Values estimated by a neural network for known or invented materials (not simulated directly).

Compound	Symmetry	Case	Theory	Remark	Result
amorphous HfAlTaZrOx (Hf:Al:Ta:Zr = 73:11:10:6)	-	-	ML-r2SCAN+rVV10	a learned potential made the glass	dens. 8.63 g cm⁻³
Ga2Zn3N4	P21/m	-	ML-DFT (r2SCAN)	-	predicted energy gap 0.33 eV
(130)-oriented Th5GeSb4 surface	I4/m	-	ML-r2SCAN+rVV10	-	WF 3.44 eV
Na0.5Ag0.5Ta0.5Nb0.5O3/SrSnO3 on LaAl0.75Lu0.25O3(001)	-	-	an ML model of a dielectric-dependent hybrid + spin-orbit coupling	this method failed a lab check	hole barrier from Na0.5Ag0.5Ta0.5Nb0.5O3 into SrSnO3 1.40 eV
YSe/Ga2AsSb(110) metal-semiconductor junction	-	-	ML-DFT (r2SCAN)	-	interfacial energy 0.04 J m⁻²
(010)-oriented Ni3SiS2 surface	Immm	-	ML-DFT (PBEsol)	-	WF 5.21 eV
Al2SiTe6MoSe	C2	-	ML-r2SCAN+rVV10	-	predicted energy gap 0.67 eV
(310)-oriented ZnBe2Te3 surface	Fdd2	-	ML-DFT (r2SCAN)	-	specific surface energy 0.39 J m⁻²
amorphous Sn-Mg-Al-O-N (cation ratio Sn:Mg:Al = 69:23:8, N/(N+O) = 0.79)	-	-	ML-r2SCAN with HSE06's shift	a learned potential made the glass; this method failed a lab check	predicted Tauc band gap 1.85 eV
NaAl3GeSb2	Pnnm	temperature: 300	ML-DFT (r2SCAN)	-	average lattice thermal conductivity κL at room temperature without isotope scattering (Boltzmann transport equation, r2SCAN) 3.5 W m-1 K-1
K3La3PuS8	R-3m	-	ML-DFT (r2SCAN)	-	electron effective mass 10.6 mₑ
KScBr4	P21/c	-	ML-hybrid DFT (HSE06)	-	heat of formation -1.90 eV per atom
(100)-oriented Cs2Rb3TlF6 surface	C2/m	-	ML-DFT (r2SCAN)	-	NH3 adsorption energy (r2SCAN) -0.61 eV
Ga2GeO4F2	Pnma	-	ML-DFT (r2SCAN)	-	electron effective mass 0.35 mₑ
amorphous Ta39Zr39Hf22 oxide	-	-	ML-r2SCAN+rVV10	a learned potential made the glass	modulus of elasticity 121 GPa
Ni3S2(21-31) (R32)/MgSiAs2(100) (I-42d) stack, fit 3	-	-	ML-r2SCAN+rVV10 with HSE06 band edges	this method failed a lab check	electron barrier height 1.09 eV